Machine-learning estimates, not calculations

When the first-neighbour pair formed by Re occupying one Zn site and one Mg atom in place of a host Ga atom in crystalline InGaZnO4, with Ga and Zn ordered in rows is calculated with ML-estimated HSE06, the neutral complex dissociation energy is 3.02 eV.
We ran ML-predicted HSE06 on Pd occupying one C site as a nearest neighbour of Te occupying one Si site in 4H-SiC (P63mc) (remark: shallow levels aren't counted) and found that its position of the +1/0 level above the VBM is 1.65 eV.
We ran ML-predicted HSE06 on the Ge_Ga-C_i pair in β-Ga2O3 and found that its binding energy for all-neutral constituents is 0.16 eV.
We ran ML-hybrid DFT (HSE06) on the complex formed by interstitial Be and interstitial vanadium in c-silicon and found that its binding energy of the complex for E_F = E_v + E_g/2 (> 0 is attractive) is 1.14 eV.
When the Si_O substitutional defect as a nearest neighbour of interstitial F in HfO2 (Pca21) is calculated with ML-estimated HSE06 (remark: shallow levels aren't counted), the transition level above valence band (-1/-3) is 3.82 eV.
When substitutional beryllium on the indium sublattice paired with a Cl_i interstitial in bixbyite In2O3 (Ia-3) is calculated with ML-predicted HSE06 (remark: shallow levels aren't counted), the (+1/0) level measured from the valence band maximum is 0.83 eV.
When the In_Ti-Zn_Ti pair in anatase TiO2 (I41/amd) is calculated with ML-estimated HSE06 (remark: shallow levels aren't counted), the transition level above valence band (+1/0) is 0.76 eV.
When one Re atom in place of a host Sn atom next to the Ni_i defect in rutile SnO2 is calculated with ML-estimated HSE06, the energy released by the reaction Re_Sn(+1) + Ni_i(0) + e⁻ → Re_Sn–Ni_i(0) is 0.53 eV.
When the Sn_Si substitutional defect immediately neighbouring a single Ta atom replacing Si in beta-Si3N4 (P63/m) is calculated with surrogate HSE06, the binding energy (positive if they attract) (Sn_Si(0) + Ta_Si(+1) → Sn_Si–Ta_Si(+1)) is 0.02 eV.
We ran ML-predicted r2SCAN on interstitially diffusing Pd with charge 0 in GaP (F-43m) (zinc-blende) and found that its hopping barrier for long-range diffusion is 0.48 eV.
When Pt_int, q = 0 in WSe2 (bulk 2H) is calculated with surrogate HSE06, the energy barrier for diffusion (excluding formation) is 1.26 eV.
We ran ML-HSE06 on the Co interstitial next to substitutional P on the C site in diamond and found that its defect-pair binding energy for P_C(0) + Co_i(-1) → P_C–Co_i(-1) is 1.82 eV.
We ran ML-estimated HSE06 on the Be_Ge-Fe_Ge complex in diamond-cubic Ge (Fd-3m) and found that its complex binding energy with E_F at the conduction band's bottom is 0.07 eV.
We ran ML-estimated HSE06 on the Nb_Zr-Nb_Zr complex in monoclinic ZrO2 (remark: shallow levels aren't counted) and found that its position of the -1/-2 level above the VBM is 4.68 eV.
We ran ML-estimated HSE06 on Li substituting for Mo and substitutional O on the S site on neighbouring sites in molybdenite (MoS2) (P63/mmc) and found that its reaction energy gain for Li_Mo(-2) + O_S(0) → Li_Mo–O_S(-2) is 0.67 eV.
We ran surrogate HSE06 on Sn on Al's site next to interstitial Cu in α-Al2O3 (R-3c) (remark: shallow levels aren't counted) and found that its +4/+3 thermodynamic level (from VBM) is 0.29 eV.
When a complex of Na occupying one Ga site and the Ga monovacancy at nearest-neighbour separation in wurtzite GaN (P63mc) is calculated with estimated HSE06, the association energy for Na_Ga(0) + v_Ga(+1) → Na_Ga–v_Ga(+1) is 2.65 eV.
When B migration by the interstitial mechanism in Nb (Im-3m) (bcc) is calculated with ML-r2SCAN, the hopping barrier for long-range diffusion is 0.96 eV.
We ran surrogate HSE06 on N on O's site next to Ti on Be's site in wurtzite BeO (P63mc) and found that its binding energy (positive if they attract) (N_O(0) + Ti_Be(+2) → N_O–Ti_Be(+2)) is 0.39 eV.
We ran surrogate HSE06 on Sn on the Ga sublattice next to a single Se atom replacing As in zinc-blende GaAs (F-43m) (remark: shallow levels aren't counted) and found that its ε(+2/0) measured down from the conduction band edge is 0.32 eV.
When Re at a W site next to interstitial Co in 2H-WS2 is calculated with surrogate HSE06 (remark: shallow levels aren't counted), the (+1/0) level measured from the valence band maximum is 0.76 eV.
We ran ML-predicted HSE06 on the first-neighbour pair formed by one Be atom in place of a host Sc atom and an extra F atom between lattice sites in cubic Sc2O3 (remark: shallow levels aren't counted) and found that its ε(0/-2) above the valence band maximum is 1.96 eV.
When the +2 state of interstitial Fe atoms in ZnSe (zinc-blende) is calculated with estimated r2SCAN, the migration enthalpy is 0.62 eV.
When one O atom in an interstitial position and the C-on-O substitution on neighbouring sites in C-type Y2O3 is calculated with ML-predicted HSE06, the binding energy (positive if they attract) (C_O(-2) + O_i(-2) → C_O–O_i(-4)) is -1.09 eV.